# Output of a DFT surrogate for materials that may not exist (not first-principles results)

Crystal; Symmetry; Case; Functional; Remark; Result
CdTe; F-43m; interstitial Cl; an ML model of the study of a defect (r2SCAN, against HSE06's band edges); further charges may be stable; defect formation energy E_f (E_F at midgap, most favorable chemical potentials) 1.63 eV
Ca2SiO4; I4/mmm; Cl on O's site, in the growth that favours it most; ML-r2SCAN with HSE06 band edges; further charges may be stable; ΔH_f (E_F = E_VBM + E_g/2) 2.54 eV
tetragonal Al₂Ti₂O₇; No. 139; Ti vacancy, in the growth regime where the defect forms most readily; ML-r2SCAN with HSE06 band edges; further charges may be stable; ΔH_f (E_F = E_VBM + E_g/2) 5.75 eV
NaGaSb2; P42/mnm; Sb on Ga's site, in the growth that favours it most; ML-r2SCAN+rVV10 with HSE06 band edges; further charges may be stable; ΔH_f (E_F = E_VBM + E_g/2) 0.96 eV
antifluorite magnesium methanide; -; Pd incorporated on the C sublattice, in the growth regime where the defect forms most readily; ML-r2SCAN with HSE06 band edges; further charges may be stable; ΔH_f (E_F = E_VBM + E_g/2) 1.97 eV
monoclinic BiInS₃; No. 11; Te incorporated on the Bi sublattice, in the growth regime where the defect forms most readily; ML-r2SCAN+rVV10 with HSE06 band edges; further charges may be stable; ΔH_f (E_F = E_VBM + E_g/2) 0.37 eV
tetragonal CdBeTe₂; No. 122; Sb incorporated on the Te sublattice; an ML model of the study of a defect (r2SCAN+rVV10, against HSE06's band edges, with one trapped carrier's self-interaction removed); further charges may be stable; defect formation energy E_f (E_F at midgap, most favorable chemical potentials) 0.33 eV
SrAuScTe2S; Cmcm; Sc vacancy, in the growth that favours it most; ML-r2SCAN with HSE06 band edges; further charges may be stable; ΔH_f (E_F = E_VBM + E_g/2) 0.97 eV
monoclinic Zn₃TeS₂; No. 9; N incorporated on the S sublattice, in the growth regime where the defect forms most readily; ML-r2SCAN with HSE06 band edges; further charges may be stable; ΔH_f (E_F = E_VBM + E_g/2) 1.31 eV
CuCd(SeO3)2; P21/c; Er on Cd's site, in the growth that favours it most; ML-r2SCAN with HSE06 band edges; further charges may be stable; ΔH_f (E_F = E_VBM + E_g/2) 0.89 eV
CaTi4O9; Pmmn; interstitial Ti, in the growth that favours it most; ML-r2SCAN with HSE06 band edges; further charges may be stable; ΔH_f (E_F = E_VBM + E_g/2) -2.71 eV
monoclinic ordered Cd₀.₅Zn₀.₅Te₀.₂₅Se₀.₇₅; No. 5; Cu incorporated on the Cd sublattice; an ML model of the study of a defect (r2SCAN+rVV10, against HSE06's band edges, with one trapped carrier's self-interaction removed); further charges may be stable; defect formation energy E_f (E_F at midgap, most favorable chemical potentials) 0.38 eV
triclinic TiPt₂O₆; No. 2; As incorporated on the O sublattice, in the growth regime where the defect forms most readily; ML-r2SCAN with HSE06 band edges; further charges may be stable; ΔH_f (E_F = E_VBM + E_g/2) 5.76 eV
tetragonal Ag₂BeSnS₄; No. 82; antisite S on the Sn sublattice, in the growth regime where the defect forms most readily; ML-r2SCAN with HSE06 band edges; further charges may be stable; ΔH_f (E_F = E_VBM + E_g/2) 2.25 eV
tetragonal ordered Mg₀.₅Zn₀.₅BaTe₂; No. 82; N incorporated on the Te sublattice, in the growth regime where the defect forms most readily; ML-r2SCAN+rVV10 with HSE06 band edges; further charges may be stable; ΔH_f (E_F = E_VBM + E_g/2) 2.65 eV
monoclinic Si(SeO₃)₂; No. 14; S incorporated on the Si sublattice, in the growth regime where the defect forms most readily; ML-r2SCAN with HSE06 band edges; further charges may be stable; ΔH_f (E_F = E_VBM + E_g/2) 1.78 eV
orthorhombic magnesium metagermanate; No. 63; Er incorporated on the Mg sublattice, in the growth regime where the defect forms most readily; ML-r2SCAN with HSE06 band edges; further charges may be stable; ΔH_f (E_F = E_VBM + E_g/2) -0.09 eV
orthorhombic KAgS; No. 62; antisite K on the S sublattice, in the growth regime where the defect forms most readily; ML-r2SCAN with HSE06 band edges; further charges may be stable; ΔH_f (E_F = E_VBM + E_g/2) 2.44 eV
tetragonal Mn₂FeGe₅; No. 118; Nb incorporated on the Mn sublattice; an ML model of the study of a defect (r2SCAN, against HSE06's band edges); further charges may be stable; defect formation energy E_f (E_F at midgap, most favorable chemical potentials) 1.50 eV
alpha-lithia; -; Ti incorporated on the Li sublattice, in the growth regime where the defect forms most readily; ML-r2SCAN with HSE06 band edges; further charges may be stable; ΔH_f (E_F = E_VBM + E_g/2) 1.73 eV
orthorhombic ErCuS₂; No. 62; native Er interstitial, in the growth regime where the defect forms most readily; ML-r2SCAN with HSE06 band edges; further charges may be stable; ΔH_f (E_F = E_VBM + E_g/2) 3.59 eV
monoclinic ordered Sr₂Mg₃I₇.₅Br₂.₅; No. 12; interstitial Cl atom, in the growth regime where the defect forms most readily; ML-r2SCAN with HSE06 band edges; further charges may be stable; ΔH_f (E_F = E_VBM + E_g/2) 1.54 eV
monoclinic KLiSi₂O₅; No. 4; native Li interstitial, in the growth regime where the defect forms most readily; ML-r2SCAN with HSE06 band edges; further charges may be stable; ΔH_f (E_F = E_VBM + E_g/2) -0.20 eV
orthorhombic zinc monoarsenide; No. 61; O incorporated on the As sublattice, in the growth regime where the defect forms most readily; ML-r2SCAN with HSE06 band edges; further charges may be stable; ΔH_f (E_F = E_VBM + E_g/2) 2.03 eV
rhombohedral germanium carbide; No. 160; interstitial Cu atom; an ML model of the study of a defect (r2SCAN, against HSE06's band edges); further charges may be stable; defect formation energy E_f (E_F at midgap, most favorable chemical potentials) 4.23 eV
tetragonal tribarium diphosphide; No. 122; Ge incorporated on the P sublattice; an ML model of the study of a defect (r2SCAN+rVV10, against HSE06's band edges); further charges may be stable; defect formation energy E_f (E_F at midgap, most favorable chemical potentials) 0.77 eV
orthorhombic BaCaHgTe₃; No. 63; Te vacancy, in the growth regime where the defect forms most readily; ML-r2SCAN+rVV10 with HSE06 band edges; further charges may be stable; ΔH_f (E_F = E_VBM + E_g/2) 1.42 eV
hexagonal Li₇BiSe₂; No. 194; P incorporated on the Se sublattice, in the growth regime where the defect forms most readily; ML-r2SCAN with HSE06 band edges; further charges may be stable; ΔH_f (E_F = E_VBM + E_g/2) 0.12 eV
tetragonal bismuth oxytelluride; No. 139; interstitial H atom; an ML model of the study of a defect (r2SCAN, against HSE06's band edges); further charges may be stable; defect formation energy E_f (E_F at midgap, most favorable chemical potentials) 1.24 eV
Ca2Hf3O8; C2/m; interstitial Li; an ML model of the study of a defect (r2SCAN, against HSE06's band edges, with one trapped carrier's self-interaction removed); further charges may be stable; defect formation energy E_f (E_F at midgap, most favorable chemical potentials) -1.22 eV
rhombohedral BaLaSbTe; No. 160; La vacancy, in the growth regime where the defect forms most readily; ML-r2SCAN+rVV10 with HSE06 band edges; further charges may be stable; ΔH_f (E_F = E_VBM + E_g/2) 3.12 eV
orthorhombic yttrium sesquiselenide; No. 70; native Y interstitial, in the growth regime where the defect forms most readily; ML-r2SCAN with HSE06 band edges; further charges may be stable; ΔH_f (E_F = E_VBM + E_g/2) -1.91 eV